ML-r2SCAN gives Al₈GaN₉(11-20) [P3m1, no. 156] an ionization energy of 5.74 eV.

ML-r2SCAN+rVV10 with HSE06 band edges gives Na(110) on ZrO2(001) (tetragonal zirconia structure) an electron barrier of 0.57 eV.

ML-r2SCAN+rVV10 gives Sc₅PTe₅(111) [C2/m, no. 12] a surface energy of 0.61 J/m².

ML-r2SCAN+rVV10 predicts that amorphous Si76Sn24 oxide (remark: a learned potential made the glass) has a density of 3.09 g/cm³.

ML-r2SCAN+rVV10 gives amorphous Si79Fe21 oxynitride with 52% N (remark: a learned potential made the glass) a formation energy of -1.76 eV/atom.

ML-r2SCAN predicts that Au₂Mg₄Pd [P4₂/mnm, no. 136] has a bulk modulus of 81 GPa.

ML-r2SCAN predicts that a-La₂₃.₆Zr₁₆Si₂.₅O₂₉N₂₉ (remark: a learned potential made the glass) has a static dielectric constant of 27.3.

ML-r2SCAN+rVV10 gives Ba3US6 [R-3c] a hole mass of 2.11 m_e.

an ML model of a dielectric-dependent hybrid+SOC gives the β-Al₀.₅In₀.₅GaO₃/β-Al₁.₅In₀.₂₅Ga₀.₂₅O₃ interface on β-Al₁.₂₅In₀.₂₅Ga₀.₅O₃(−201) (remark: this method failed a lab check) a hole barrier from the first layer into the second of 0.64 eV.

ML-r2SCAN and r2SCAN+rVV10 gives RbICl4 [I4/mcm] a static dielectric constant of 6.41.

ML-r2SCANh predicts that ZnAl₂BeLa₆O₁₄ [Pmc2₁, no. 26] has a static dielectric constant of 21.2.

ML-r2SCAN with HSE06 band edges predicts that ScIr on InAs(110) (remark: this method failed a lab check) has an electron barrier of -0.59 eV.

ML-r2SCAN with HSE06 band edges gives CoSn2 on Si(001), with segregated Be (remark: this method failed a lab check) an electron barrier of 0.60 eV.

ML-r2SCAN, quasi-harmonic to first order predicts that ZnTa₂C [P6₃/mmc, no. 194] has a mean linear thermal expansion at 300 K by r2SCAN of 6.7 10⁻⁶/K.

ML-r2SCAN with HSE06 band edges gives Si replacing Al (Si_Al) in ordered Ga₀.₅Al₀.₅P [Pmc2₁, no. 26] (at the chemical potential limit most favorable to the defect) (remark: further charges may be stable) a formation energy with Fermi level in mid gap of 0.06 eV.

ML-r2SCAN+rVV10 with HSE06 band edges gives Hf₃Ge(100) [P4₂/n] on barium orthoplumbate (001) [I4/mmm] (remark: this method failed a lab check) an electron barrier of -0.32 eV.